Every entry in this file is a machine-learned estimate of what the listed functional would return, not a calculated or measured result. Some random noise has been added.

For the relaxed work of separation (impurity left on the energetically preferred surface) of Ag (001) on corundum-structured In2O3 (0001) with hydrogen impurities at 5.1e14 cm⁻² trapped beneath the film (remark: not checked against measurements), surrogate DFT (r2SCAN) yields 0.2 J m⁻².
Next is the defect in α-Ge made by adding the ruthenium interstitial to a monovacancy with one Se substituted in its first shell (remark: all defects neutral), where surrogate hybrid DFT (HSE06) puts the incremental interstitial binding energy at about 3.2 eV.
The surrogate r2SCAN+rVV10 data give the work of separation (relaxed, with the impurity staying on whichever surface gives the lower energy) for Li3PO4 (110) covered first with hydrogen impurities at 2.6e14 cm⁻² and then with Rh (111) (remark: this method failed a lab check: a work of adhesion's change between two substrates) as 0.7 J m⁻².
Note that the surrogate DFT (r2SCAN) interface segregation energy (referenced to the dopant inside the semiconductor, negative if the best interface site attracts it) for beryllium on a host lattice site at an interface site in the TaSi2/Ge (111) stack (remark: an idealized interface) is -0.3 eV.
With surrogate DFT (r2SCAN), the interfacial segregation energy (energy at the preferred interface site, taking the semiconductor interior as zero) for interstitial zinc at an interface site in the Ti5Si3 (Mn5Si3 type)/SiGe (100) stack (remark: an idealized interface) is -2.1 eV.
Surrogate DFT (r2SCAN) puts the relaxed film-substrate work of separation for the TiAl (101)/polar orthorhombic hafnia-structured ZrO2 (210) stack with 2.6e14 chlorine atoms per square centimetre between the layers (remark: not checked against measurements) at 0.6 J m⁻².
According to surrogate hybrid DFT (HSE06), the complex binding energy (energy cost of separating the pair) for neutral pair from neutral constituents for interstitial S next to interstitial Zr in diamond-cubic Ge (Fd-3m) equals 1.2 eV.
At the surrogate r2SCAN+rVV10 level, the impurity-modified work of separation for Bi (0001) on HfSi2 (111) with an amount of boron equivalent to 1.14 ML between them (remark: this method has passed no lab check, and failed one on pairs that react) is about 0.9 J m⁻².
